Predictions of a model fitted to DFT:

We ran ML-r²SCAN on Ta4SiC2P (P-6m2) and found that its Drude plasma frequency is 4.88 eV.

When AgAuPt$_{2}$ (R$\bar{3}$m, rhombohedral) is calculated with ML-r²SCAN, the Drude plasma frequency is 6.85 eV.

When Mn3W4Mo4 (C2/m) is calculated with ML-r²SCAN, the Drude plasma frequency is 3.21 eV.

We ran ML-r2SCAN+rVV10 on SrLa2NiO (P4/mmm) and found that its Drude plasma frequency is 3.51 eV.

When Ni$_{14}$SiZn (I4/mmm, tetragonal) is calculated with ML-r²SCAN, the Drude plasma frequency is 4.53 eV.

When FeGa$_{3}$Zr$_{3}$ (C2/m, monoclinic) is calculated with ML-r²SCAN, the Drude plasma frequency is 1.86 eV.

When Ga$_{3}$La$_{3}$Zn$_{8}$ (Immm, orthorhombic) is calculated with ML-r²SCAN, the Drude plasma frequency is 3.44 eV.

We ran ML-r²SCAN on Al$_{5}$Fe$_{2}$Ge$_{3}$ (Pmma, orthorhombic) and found that its Drude plasma frequency is 2.37 eV.

When BiN$_{2}$SZr$_{4}$ (P$\bar{6}$m2, hexagonal) is calculated with ML-r²SCAN, the Drude plasma frequency is 4.44 eV.

When CdRh10Mg2 (Fmmm) is calculated with ML-r²SCAN, the Drude plasma frequency is 4.05 eV.

When La2Zn3B2PtW2 (Fmmm) is calculated with ML-r²SCAN, the Drude plasma frequency is 2.96 eV.

We ran ML-r²SCAN on Co$_{2}$Ti$_{2}$Y (I4/mmm, tetragonal) and found that its Drude plasma frequency is 3.56 eV.

When Y2As3Si (R-3m) is calculated with ML-r²SCAN, the Drude plasma frequency is 3.40 eV.

When AlCoFeZn (F$\bar{4}$3m, cubic) is calculated with ML-r²SCAN, the Drude plasma frequency is 3.61 eV.

When B$_{11}$Hf$_{5}$In$_{2}$Ni (Immm, orthorhombic) is calculated with ML-r²SCAN, the Drude plasma frequency is 3.10 eV.

When AlGaPd$_{10}$Ti$_{8}$ (Pmmm, orthorhombic) is calculated with ML-r²SCAN, the Drude plasma frequency is 3.56 eV.